Values estimated by a neural network for known or invented materials

MnSi deposited on SiGe (110) by ML-DFT-r2SCAN => interface energy 2.16 J/m²
interface of Al0.125Ga0.875As0.4375Sb0.5625 with MgSe, strained to InP (110) by ML-HSE06 with spin–orbit coupling (remark: this method failed a lab check) => electron barrier from the first layer into the second 0.28 eV